Machine-learning estimates (not calculations):

With ML-r2SCAN+rVV10 with HSE06 band edges, we obtain for Cu on Mg's site in MgZnSe2 in P-4m2 (remark: further charges may be stable) a (0/-) level relative to the valence band maximum of 1.40 eV.

With an ML model of a dielectric-dependent hybrid + spin-orbit coupling, we obtain for the interface of β-(InₓGa₁₋ₓ)₂O₃ (x = 0.25) with β-(AlₓGa₁₋ₓ)₂O₃ (x = 0.125) on a (010) β-Al₀.₅Ga₁.₅O₃ substrate (remark: this method failed a lab check) a barrier height for holes going from β-In₀.₅Ga₁.₅O₃ to β-Al₀.₂₅Ga₁.₇₅O₃ of 0.06 eV.

Calculations on glassy Te-S-Ge-Se (17 at.% S, 6 at.% Ge and 4 at.% Se, balance Te) with ML-r2SCAN+rVV10 (remark: a learned potential made the glass) yield a per-atom formation energy of 0.07 eV atom⁻¹.

Calculations on BaNbB4 in P6/mmm with ML-DFT-PBEsol yield a bulk modulus B_0 of 162 GPa.

Calculations on a-SiO₂/(Mg,Rb)O_x/a-HfO₂ (Mg:Rb = 50:50 in the interlayer) with ML-DFT-r2SCAN (remark: a learned potential made the glass; this method failed a lab check; the HfO2 is largely crystalline) yield a ΔV_T of -1.282 V.

With ML-r2SCAN+rVV10, we obtain for Tl(0001) on a V-terminated VB₂(0001) substrate (remark: this method failed a lab check) a work of separation of 2.43 J m-2.

With ML-r2SCAN+rVV10, we obtain for C4H8IN5 in P-1 a ΔE_f of -0.08 eV atom⁻¹.

Calculations on CsCl₂ in C2/m, #12 with ML-r2SCAN+U+rVV10 and HSE06 yield an optical dielectric constant of 2.81.

Calculations on SnFeRbF₆ in C2, #5 with ML-r2SCAN+U and HSE06 yield an optical dielectric constant of 2.38.

Calculations on glassy yttrium silicon titanium oxide (Y₀.₆₂Si₀.₂Ti₀.₁₈O₁.₆₉) with ML-DFT-r2SCAN (remark: a learned potential made the glass) yield a ΔE_form of -3.47 eV atom⁻¹.

Calculations on CeIrBi in F-43m with ML-DFT-r2SCAN yield a rigidity modulus of 37.0 GPa.

With ML-DFT-r2SCAN, we obtain for the GaSb(100)–TiIr₃ interface an areal energy density of the interface of 0.87 J m-2.